These calculated values have been blurred a little, so none is exact.

Using approximate DFT-HSE06, we find that the E_mig for 3D diffusion for antimony interstitial migration in rhombohedral AlLaO₃ (+3 charge state) is 1.75 eV.
Here the Ev(MoSSe) - Ev(WSeTe) for the WSeTe/MoSSe vdW heterojunction (remark: this method failed a lab check: barrier for holes) is given by approximate r2SCAN+rVV10 with HSE06 band edges as about -0.68 eV.
The approximate r2SCAN+rVV10 with HSE06 band edges prediction for the Ev(MoSe₂) - Ev(MoSSe) of the MoSSe/MoSe₂ vdW heterojunction (remark: this method failed a lab check: barrier for holes) is -0.18 eV.
Checked the approximate r2SCAN+rVV10 with HSE06 band edges Ev(SnS) - Ev(CF) for the CF/SnS vdW heterojunction (remark: this method failed a lab check: barrier for holes) and got 3.5 eV.
The value we adopt for the approximate r2SCAN with HSE06 band edges p-type Schottky barrier of TiAl on c-BN(001) (remark: this method failed its lab check) is about 3.8 eV.
Going by approximate DFT-HSE06, the Eb (neutral defects, positive = bound) for a gallium vacancy paired with interstitial hydrogen in wurtzite GaN (P6₃mc, #186) should be about 4.90 eV.
Going by approximate DFT-r2SCAN, the acceptor level (0/−) above Ev for O on N's site next to a vacancy of Si in Si2N2O (Cmc21) (remark: O_N–v_Si can rearrange into a lower defect) should be 1.2 eV.
When a substitutional aluminum impurity paired with a substitutional silicon impurity in diamond-cubic Ge (Fd-3m, #227) is treated with approximate DFT-r2SCAN, the lowest obtained energy ΔE_min at 4.71 Å defect spacing and charge -1, measured from the closest-pair configuration is 0.04 eV.
For substitutional C on Ge or Si sites at the Si₀.₅Ge₀.₅/Si(110) interface (2D concentration of 1.19×10¹⁴ atoms per cm²) (remark: the alloy is an ordered stand-in), the change in ΔEv and ΔEc (Si₀.₅Ge₀.₅ − Si) at the approximate DFT-HSE06 level of theory is -0.01 eV.
The table lists the approximate r2SCAN with HSE06 band edges n-type Schottky barrier for LaPd3 on diamond(111) (remark: this method failed its lab check) as 3.78 eV.
Note on the oxygen self-interstitial paired with the oxygen self-interstitial in HfO₄Zr (Pc, #7, alloy in an ordered configuration) (remark: the host may rearrange around O_i–O_i(+4); O_i–O_i(+4) may not be converged): metastable transition level (4+/3+) below Ec with approximate DFT-HSE06 is 5.00 eV.
